Estimated by a model fitted to DFT

Ga2O3 (C2/m), Br migration by the vacancy mechanism, β-phase, on O's site, paired with a vacancy of O, charge +3 by estimated r2SCAN → migration barrier 2.08 eV